Rough figures, taken from calculations and perturbed at random

approximate HSE06 hybrid DFT run on diamond cubic Si [Fd-3m], Au on Si's site next to interstitial Li finished: binding energy Eb (p-type limit, EF = Ev, energy cost of separating the pair) = 0.57 eV
approximate HSE06 hybrid DFT run on 2H-WSe2 [P63/mmc], Cl on Se's site next to Cl on Se's site (remark: Cl_Se–Cl_Se(+2) has its parts in two layers) finished: binding energy Eb (EF = Ev + Eg/2, energy cost of separating the pair) = 0.14 eV
approximate HSE06 hybrid DFT run on low quartz (silicon(IV) oxide), complex formed by a K interstitial defect and Mg on the Si site (remark: the host may rearrange around Mg_Si–K_i(+1); Mg_Si–K_i(+1) may not be converged; the host may rearrange around Mg_Si(+1); a lower state of Mg_Si(+1) may be missing) finished: binding energy Eb (p-type limit, EF = Ev, energy cost of separating the pair) = 0.68 eV
approximate HSE06 hybrid DFT run on ordered Hf0.5Zr0.5O2 [Pc, monoclinic], complex formed by a H interstitial defect and Ta on the Hf site, ordered alloy (remark: some electrons of Ta_Hf–H_i(-5) may be the host's own; Ta_Hf–H_i(-5) may not be converged; some electrons of Ta_Hf(-4) may be the host's own) finished: binding energy Eb (Ta_Hf^-4 + H_i^-1 → (Ta_Hf–H_i)^-5, energy cost of separating the pair) = -0.08 eV
approximate HSE06 hybrid DFT run on zinc monoxide, complex formed by In on the Zn site and Al on the Zn site finished: binding energy Eb (neutral defects, energy cost of separating the pair) = -0.46 eV
approximate HSE06 hybrid DFT run on germanium, complex formed by a substitutional B dopant and a substitutional As dopant finished: binding energy Eb (neutral defects, energy cost of separating the pair) = 0.99 eV
approximate HSE06 hybrid DFT run on monoclinic hafnium(IV) oxide [P2_1/c, monoclinic], complex formed by W on the Hf site and C on the O site (remark: C_O–W_Hf can rearrange into a lower defect) finished: binding energy Eb (C_O^-2 + W_Hf^0 → (C_O–W_Hf)^-2, energy cost of separating the pair) = 0.23 eV
approximate HSE06 hybrid DFT run on MgO [Fm-3m], B on Mg's site next to F on O's site (remark: B_Mg–F_O can rearrange into a lower defect) finished: binding energy Eb (B_Mg^+1 + F_O^+1 → (B_Mg–F_O)^+2, energy cost of separating the pair) = 0.33 eV
approximate HSE06 hybrid DFT run on indium gallium zinc oxide [P2/m, monoclinic], complex formed by W on the In site and Mg on the Zn site, ordered alloy finished: binding energy Eb (neutral defects, energy cost of separating the pair) = -0.43 eV
approximate HSE06 hybrid DFT run on gallium monophosphide, complex formed by S on the P site and Cd on the Ga site finished: binding energy Eb (Cd_Ga^-1 + S_P^+1 → (Cd_Ga–S_P)^0, energy cost of separating the pair) = 0.73 eV
approximate HSE06 hybrid DFT run on α-tin(II) oxide [P4/nmm, tetragonal], complex formed by a H interstitial defect and N on the O site finished: binding energy Eb (neutral defects, energy cost of separating the pair) = 1.35 eV
approximate HSE06 hybrid DFT run on wurtzite GaN [P63mc], Cd on Ga's site next to Sc on Ga's site finished: binding energy Eb (Cd_Ga^0 + Sc_Ga^0 → (Cd_Ga–Sc_Ga)^0, energy cost of separating the pair) = 0.08 eV